Machine-learning estimates for possibly hypothetical materials

With an ML model of the study of a defect (r2SCAN+rVV10, against HSE06's band edges), we obtain for H in an interstitial position (Hᵢ) in Sr₂PdSe in P4̄m2, no. 115 (remark: further charges may be stable) a defect's formation energy in mid-gap, under the growth that favours it of 0.66 eV.
With ML-HSE06 + SOC, we obtain for the interface of In₀.₃₁₂₅Al₀.₅Ga₀.₁₈₇₅As with In₀.₁₈₇₅Al₀.₈₁₂₅As₀.₈₇₅P₀.₁₂₅ grown on InP(001) (remark: this method failed a lab check) a hole barrier from the first layer into the second of 0.15 eV.
Calculations on Hf₃Si in Pm3̄m, no. 221 with ML-r2SCAN meta-GGA yield a bulk modulus of 128 GPa.
With ML-r2SCAN+rVV10, we obtain for RbY₂AsTe₂ in P3̄m1, no. 164 a mean electron mass of 0.41 electron masses.